# Neural-network predictions

[ML-r2SCAN] Ti-Rh-Pd compound Ti₄RhPd₃ (P4/mmm): binding energy per atom relative to free atoms (SOC included) = 5.13 eV atom⁻¹
[ML-r2SCAN shifted to the HSE06 gap] Ag₃Mg₂F₇ (silver magnesium fluoride) (R-3m): birefringence at 589 nm = 0.0114
[ML-r2SCAN+rVV10] Rb₂CsRuCl₆ (rubidium cesium ruthenium chloride) (C2/m): cohesive energy E_c = 3.40 eV atom⁻¹
[ML-r2SCAN] Y₇Co₁₆GeSb₂ (I4/mmm): interband imaginary permittivity ε″ at 3 eV = 13.8
[ML-r2SCAN+rVV10 shifted to the HSE06 gap] Cs₅Mg₂VZnSe₁₃ (P-1): optical absorption edge at 1 μm⁻¹ (direct transitions only) = 2.05 eV
[ML-r2SCAN] La-Ir-Al-Zn compound La₂IrAlZn (P4/nmm): imaginary dielectric function ε_2(633 nm) = 18.7
[ML-r2SCAN] Sc-Zr-Au compound ScZrAu₄ (F-43m): average elastic wave velocity v_m = 2.15 km s⁻¹
[ML-r2SCAN] Hf-Ca compound Hf₃Ca (P-1): C13 = 32 GPa
[ML-r2SCAN] V-Fe-Ir compound V₂Fe₃Ir (P2/m): root-mean-square Fermi velocity = 2.92 ×10⁵ m/s
[ML-r2SCAN] AgBC₄As₄ (P-43m): maximum longitudinal piezoelectric modulus e = 0.10 C/m2
[ML-r2SCAN] Ba₂WO₂(PO₄)₂ (P-1), calculated at 300 K: percentage of κ_lat carried by phonon coherences = 30.7
[ML-r2SCAN] LiCu7Pd2S8 (Pmmm): interband imaginary permittivity ε″ at 5 eV = 4.69